Throughout this document, values are a machine-learned model's estimates of what the named functional would produce, not calculations or measurements. Some random noise has been added.

ML-predicted DFT (r2SCAN) predicts the segregation energy (negative when the best interface site is more stable than a site inside the semiconductor) for aluminum at an interstitial site in the interfacial region of YGe/Ge (100) (remark: an idealized interface) to be -2.0 eV.
For one titanium atom in an interstitial position at an interface site in the Rh/Si (100) stack (remark: an idealized interface), the best-site segregation energy (interface minus semiconductor interior) expected from ML-predicted DFT (r2SCAN) is -2.8 eV.
The pairing energy (energy cost of separating the pair) for neutral pair from neutral constituents that ML-predicted hybrid DFT (HSE06) assigns to the (v_Y + Agᵢ) complex in C-type yttrium oxide is 7.1 eV.
We consider substitutional phosphorus at the interface of Si (110) with an overlayer of Lu (remark: an idealized interface), for which the ML-predicted DFT (r2SCAN) segregation energy (final minus initial energy as the dopant leaves the semiconductor interior for the best interface site) is -1.4 eV.
The value we adopt for the ML-predicted DFT (r2SCAN) interfacial work of separation (both surfaces relaxed, impurity retained by the one that binds it more strongly) of an interface holding 0.83 ML of magnesium between Nb (110) and Ta₂B (101) (CuAl2 type) (remark: not checked against measurements) is 2.24 J m-2.
If ML-predicted hybrid DFT (HSE06) is used for Re substituting for Sr complexed with W substituting for Sr (ReSr–WSr) in tetragonal O3SrTi, the resulting binding energy (positive if they attract) (between neutral defects) is about 0.8 eV.
The predicted segregation energy (negative when the best interface site is more stable than a site inside the semiconductor) for a substitutional aluminum atom sitting between the Au₂Ga film and the Si (110) surface (remark: an idealized interface), using ML-predicted DFT (r2SCAN), is about -0.96 eV.
Q: What is the ML-predicted DFT (r2SCAN) segregation energy (energy change on moving the dopant from inside the semiconductor to its most stable interface site) for the antimony-on-Si substitution at an interface site in the Os/SiGe (100) stack (remark: an idealized interface)? A: about -0.9 eV.
With the ML-predicted DFT (r2SCAN) functional, the bulk-to-interface segregation energy for the Be_Si substitutional defect at the junction of Os and Si (110) (remark: an idealized interface) works out to about -2.3 eV.
